# Predictions of a model fitted to DFT (not first-principles results)

Na10SrSn12 intermetallic (#217) / ML-G0W0 with spin-orbit coupling / estimated electronic band gap 1.12 eV
LiCa4La12 intermetallic (#12) / ML-DFT-HSE06 / estimated electronic band gap 0.00 eV
magnesium gallium bismuth fluoride MgGa3Bi11F42 (#1) / ML-DFT-HSE06 / estimated electronic band gap 5.92 eV
MgZrGa6 intermetallic (#12) / ML-DFT-HSE06 / estimated electronic band gap 0.00 eV
cadmium zinc oxide Cd5ZnO6 (#12) / ML-DFT-HSE06 / estimated electronic band gap 0.99 eV
Ba2Gd5Lu3In2O17 (Cc) / ML-DFT-HSE06 / estimated electronic band gap 4.92 eV
Li2Fe(AsO4)(GeO3) (#11) / ML-DFT-HSE06 / estimated electronic band gap 3.89 eV
Ba3SrTi4O12 (I4mm) / ML-DFT-HSE06 / estimated electronic band gap 3.38 eV
HgCd2BeTe4 (P-4m2) / ML-DD-RSH-CAM / estimated electronic band gap 1.55 eV
sodium lithium scandium chloride Na3LiSc2Cl9 (#164) / ML-DFT-HSE06 / estimated electronic band gap 0.00 eV
RhAsS (#29) / ML-GW (G0W0@r2SCAN) / estimated electronic band gap 1.69 eV
Sb2SeCl4 (#1) / ML-DFT-HSE06 / estimated electronic band gap 3.05 eV